Machine-learning estimates, not calculations

| Formula | Theory | Remark | Result |
|---|---|---|---|
| Pnnm NiSb2(010) on Fm-3m CaF2(111) | estimated r2SCAN+rVV10 | this method failed a lab check: work of separation | interface separation energy 0.21 J/m^2 |
| RuAl2(001) [Fddd]/HoN(100) [Fm-3m] interface | estimated r2SCAN+rVV10 | - | interface separation energy 1.79 J/m^2 |
| BP(100) [F-43m]/LiF(100) [Fm-3m] interface | estimated r2SCAN+rVV10 | - | interface separation energy 0.32 J/m^2 |
| Ag(100) [Fm-3m]/Ti4O5(001) [I4/m] interface | estimated r2SCAN+rVV10 | - | interface separation energy 1.44 J/m^2 |
| Fm-3m TiC(100) on P-3m1 Ta2C(0001) | estimated r2SCAN+rVV10 | - | interface separation energy 4.45 J/m^2 |
| P4/mmm BaNb7O9(001) on R-3m CuAlO2(01-12) | estimated r2SCAN+rVV10 | this method failed a lab check: work of separation | interface separation energy 1.24 J/m^2 |
| Sr2Sn(100) [Pnma]/ZnGeN2(100) [Pna2_1] interface | estimated r2SCAN+rVV10 | - | interface separation energy 1.84 J/m^2 |
| C2/m AlNbO4(110) on R-3c LaAlO3(11-20) | estimated r2SCAN+rVV10 | - | interface separation energy 1.92 J/m^2 |
| PdHg(101) [P4/mmm]/Nb3Si2(111) [P4/mbm] interface | estimated r2SCAN+rVV10 | - | interface separation energy 2.92 J/m^2 |
| VRh3(110) [Pm-3m]/Mo2B(001) [I4/mcm] interface | estimated r2SCAN+rVV10 | - | interface separation energy 5.26 J/m^2 |
| Zr2Ni(211) [I4/mcm]/RbDyS2(0001) [R-3m] interface | estimated r2SCAN+rVV10 | this method failed a lab check: work of separation | interface separation energy 0.31 J/m^2 |
| LaPt2(110) [Fd-3m]/K2Te(110) [Fm-3m] interface | estimated r2SCAN+rVV10 | this method failed a lab check: work of separation | interface separation energy 0.85 J/m^2 |
| Cu6Sn5(110) [C2/c]/ZrNi3(10-10) [P6_3/mmc] interface | estimated r2SCAN+rVV10 | - | interface separation energy 3.27 J/m^2 |
| Cmcm YSi(111) on P21/m ZrSe3(001) | estimated r2SCAN+rVV10 | this method failed a lab check: work of separation | interface separation energy 1.14 J/m^2 |
| Al3Sc(111) on LaScO3(100) (orthorhombic perovskite structure) | estimated r2SCAN+rVV10 | this method failed a lab check: a work of adhesion's change between two substrates | work of interfacial separation per unit area 1.32 J/m^2 |
| ThN(100) [Fm-3m]/Ta3Al2C(100) [P4_132] interface | estimated r2SCAN+rVV10 | - | interface separation energy 2.84 J/m^2 |
| I4/mcm Zr2Ni(110) on Fm-3m Au(111) | estimated r2SCAN+rVV10 | - | interface separation energy 3.79 J/m^2 |
| V3Sn(110) [Pm-3n]/LaMg(111) [Pm-3m] interface | estimated r2SCAN+rVV10 | - | interface separation energy 3.03 J/m^2 |
| Im-3m Mo(110) on P6/mmm LaCu2(0001) | estimated r2SCAN+rVV10 | - | interface separation energy 3.69 J/m^2 |
| AlP(110) [F-43m]/PbTiO3(100) [P4mm] interface | estimated r2SCAN+rVV10 | - | interface separation energy 1.08 J/m^2 |
| Fm-3m ScSe(100) on Fm-3m LaS(100) | estimated r2SCAN+rVV10 | - | interface separation energy 0.62 J/m^2 |
| PtSe2(0001) [P-3m1]/PdHg(110) [P4/mmm] interface | estimated r2SCAN+rVV10 | - | interface separation energy 0.8 J/m^2 |
| TaB2(10-12) [P6/mmm]/KMgF3(100) [Pm-3m] interface | estimated r2SCAN+rVV10 | this method failed a lab check: work of separation | interface separation energy 1.06 J/m^2 |
| P63/mmc Ti2AlC(0001) on Pnma GdGaO3(100) | estimated r2SCAN+rVV10 | this method failed a lab check: work of separation | interface separation energy 3.38 J/m^2 |